A fitted model's guesses (not calculations)

With ML-r2SCAN+U, with HSE06's ε∞, we obtain for trigonal Ba2 Fe6 O11 in #150 a static dielectric constant of 14.1.